Estimates, from a fitted model

ML-estimated highest phonon frequency [cm⁻¹]
CaH8S5 (Pnma, No. 62) 2787
GaAs0.79P0.21 351
Rb2Nd2Ti3O10 (I4/mmm, No. 139) 834
In0.6Fe0.4Br3 264
LaH2CClO3 2745
Mn0.5Fe0.5CO3 1434
Mo2WO6 763
Sr2Mn0.85Cu0.15TeO6 (C2/m, No. 12) 732
Y3ONTe2 (C2/m, No. 12) 564
ordered K1.5Rb0.5CrO4 950
Ba3MnH12S2O17 3033
Te4Ga3 244
NdAl3B3.76N0.24O12 1438
YFeSi2O7 1066
NaC8 1589
MnV2S6 405
Ba3Mo2N6 960
Rb2KIn0.95Ce0.05F6 500
Zn3Ga2Ge3O12 (Ia-3d, No. 230) 847
Hg0.07Zn0.93Se (F-43m, No. 216) 224
La1.31Y0.69Zr2O7 771
Cu2.4Ag0.6C (Pnma, No. 62) 705
Cu2ZnSi2O7 1032
Co3TeS3Cl 432
PtPTe 392
CeRhIn4.58Sn0.42 197
ZnHN 2537
CsYbF4 456
TaIrTi4 318
CuCSb0.05P1.95 1259
ZnAg2GeSe4 (Pmn21, No. 31) 280
Co4Si3 453